formula & space group & method & G [GPa] \\
\hline
Mo$_4$Zr$_{21}$Nd$_{14}$N$_{24}$ & P2, monoclinic & ML-DFT (r2SCAN) & 95 \\
V$_2$BiLuO$_8$ & P2$_1$, monoclinic & ML-DFT-PBEsol & 40 \\
Ru$_2$Y$_3$ & I4/mmm, tetragonal & ML-r²SCAN+rVV10 & 39 \\
GaIr$_3$Sc$_2$ & P$\bar{3}$m1, trigonal & ML-DFT (r2SCAN) & 97 \\
Zr3CdW3Au & I4/mmm & ML-DFT (r2SCAN) & 63 \\
GaLaSe$_2$ & P2$_1$/m, monoclinic & ML-r²SCAN+rVV10 & 38 \\
Cu$_6$In$_2$RbSb$_3$S$_{12}$ & P4/mmm, tetragonal & ML-r²SCAN+rVV10 & 25 \\
InLiSb$_4$ & Fdd2, orthorhombic & ML-DFT (r2SCAN) & 14 \\
V$_2$PtBaK$_2$O$_8$ & P$\bar{3}$m1, trigonal & ML-r²SCAN+U & 27 \\
ScGa2 & Imma & ML-DFT (r2SCAN) & 56 \\
PtSrBa & R3m, rhombohedral & ML-r²SCAN+rVV10 & 8 \\
In$_9$Zn$_2$NbEr$_6$ & I4/mcm, tetragonal & ML-r²SCAN+rVV10 & 44 \\
Au$_5$AgInCa$_3$ & Fmmm, orthorhombic & ML-DFT (r2SCAN) & 19 \\
RuSbAs & P$\bar{1}$, triclinic & ML-DFT (r2SCAN) & 93 \\
NaZnSi2B12 & P-1 & ML-DFT (r2SCAN) & 122 \\
Ac$_4$KF$_{13}$ & I$\bar{4}$, tetragonal & ML-DFT (r2SCAN) & 29 \\
Zr$_{26}$CaN$_{30}$ & Pbam, orthorhombic & ML-DFT (r2SCAN) & 152 \\
Ca2Pd2Zn & Immm & ML-DFT (r2SCAN) & 28 \\
AgCuAl2Te4 & #121 & ML-r²SCAN+rVV10 & 21 \\
Fe$_9$Si$_4$B$_2$Ru$_3$ & P$\bar{6}$2m, hexagonal & ML-DFT (r2SCAN) & 90 \\
NpCuPO & P4/nmm & ML-DFT (r2SCAN) & 69 \\
VAcO$_4$ & P4/mbm, tetragonal & ML-r²SCAN+rVV10 & 39 \\
PdGeS & P2$_1$3, cubic & ML-r²SCAN+rVV10 & 65 \\
Ti$_5$C$_4$N & I4/m, tetragonal & ML-DFT (r2SCAN) & 209 \\
Bi2FeRh4Ge & I41/amd & ML-DFT (r2SCAN) & 45 \\
SnIn$_3$Tl$_3$Br$_8$ & R$\bar{3}$m, rhombohedral & ML-DFT (r2SCAN) & 6 \\
SrCa2LaAg4 & R-3m & ML-DFT (r2SCAN) & 16 \\
Y3MgMn3P6Ru2 & R3m & ML-DFT (r2SCAN) & 60 \\
Ga$_4$Pd$_4$Rh & I4/mmm, tetragonal & ML-DFT (r2SCAN) & 45 \\
MoSb$_2$O$_{14}$S$_2$ & R$\bar{3}$, rhombohedral & ML-r²SCAN+rVV10 & 45 \\
Pd$_3$Co & R$\bar{3}$m, rhombohedral & ML-DFT (r2SCAN) & 66 \\
ScTaSn7O18 & Pm & ML-DFT (r2SCAN) & 97 \\